Note: every value here is a machine-learned estimate of the named method's result; none was calculated or measured. Some random noise has been added.

If you need the dopant segregation energy (positive if the dopant prefers the semiconductor interior to every interface site) for an extra fluorine atom between lattice sites at the SiGe(110) face beneath a layer of palladium (remark: an idealized interface), ML-r²SCAN gives -1.3 eV.
Evaluating the interface segregation energy (lowest-energy interface site minus semiconductor bulk site) for bismuth substituting for Ge at the boundary between germanium(111) and a film of Ti2Ga3 (remark: an idealized interface) with ML-r²SCAN gives -1.3 eV.
Based on ML-r²SCAN, the segregation energy (negative when the best interface site is more stable than a site inside the semiconductor) for an interstitial tungsten atom at the plane of contact between beryllium and silicon(110) (remark: an idealized interface) is estimated at -2.5 eV.
The ML-r²SCAN segregation energy (best interface site versus semiconductor bulk, negative values favour pile-up) for the iron/germanium(110) heterointerface hosting antimony on the Ge sublattice (remark: an idealized interface) is -1.3 eV.
Density functional theory with ML-r²SCAN puts the interface segregation energy (referenced to the dopant inside the semiconductor, negative if the best interface site attracts it) for the Ti_i defect at the interface between PtGa2 (fluorite type) and silicon(111) (remark: an idealized interface) at about -2.0 eV.
For scandium tantalate on SiGe(001) with vanadium at an interstitial site at the interface (remark: an idealized interface; a learned potential made the glass), the segregation energy (energy change on moving the dopant from inside the semiconductor to its most stable interface site) at the ML-r²SCAN level of theory is -1.9 eV.
For a single ruthenium interstitial in the interfacial region of gallium (α-gallium)/silicon(001) (remark: an idealized interface), we find the ML-r²SCAN bulk-to-interface segregation energy to be -1.8 eV.
